Estimated by a model fitted to DFT

* B2 ThTe(110)/hexagonal ZnO(10-10) stack: ML-predicted r²SCAN+rVV10 (remark: this method failed a lab check: work of separation) work of separation 2.06 J/m²
* rhombohedral KLuS2(10-11)/monoclinic As2Te3(001) stack: ML-predicted r²SCAN+rVV10 work of separation 0.45 J/m²
* cubic YZn(110)/tetragonal Ta4N5(001) stack: ML-predicted r²SCAN+rVV10 work of separation 2.51 J/m²
* C15 PrPt2(100)/tetragonal Pd4Se(100) stack: ML-predicted r²SCAN+rVV10 work of separation 3.75 J/m²
* cubic LaMg(110)/cubic LaRu2(100) stack: ML-predicted r²SCAN+rVV10 work of separation 2.66 J/m²
* hexagonal Nb2AlC(10-10)/monoclinic Pt6Si5(001) stack: ML-predicted r²SCAN+rVV10 work of separation 2.66 J/m²
* delafossite PtCoO2(01-12)/monoclinic NdSe2(100) stack: ML-predicted r²SCAN+rVV10 (remark: this method failed a lab check: work of separation) work of separation 1.3 J/m²
* face-centered cubic Th(100)/body-centered cubic Na(100) stack: ML-predicted r²SCAN+rVV10 work of separation 0.7 J/m²